ML-GGA-PBEsol predicts that Ta2AsP3 (space group No. 187) has a K_0 of 167 GPa. ML-r²SCAN+U predicts that BeCoCr4O8 (space group F-43m) has a K_0 of 206 GPa.